formula  symmetry  theory  result
Sc3Mo2PtGe3  R-3m  ML-r2SCAN  plasma frequency 2.42 eV
YV6Ba4  R-3m  ML-r2SCAN  plasma frequency 1.90 eV
Hf6Cu16Si7  Pnma  ML-r2SCAN  plasma frequency 2.20 eV
K2BaPd2  P42/mnm  ML-r2SCAN  Drude plasma frequency calculated with r2SCAN 1.15 eV
CaIr2Si  Cmcm  ML-r2SCAN  plasma frequency 3.49 eV
Mg4Ni10Ir6Rh  I4/mmm  ML-r2SCAN  plasma frequency 3.52 eV
Ti6GeN2O5  P2/m  ML-r2SCAN  plasma frequency 2.94 eV
ZnPt26Rh4Se2  C2  ML-r2SCAN  plasma frequency 3.05 eV
Ti7Nb7GaSn12  I4mm  ML-r2SCAN  plasma frequency 2.25 eV
Y2Zn5Ga3  P-4m2  ML-r2SCAN  plasma frequency 5.02 eV
ZrSc10Ga7N4  P21/m  ML-r2SCAN  plasma frequency 2.29 eV
Ta4CoRh3  P4/mmm  ML-r2SCAN  plasma frequency 5.55 eV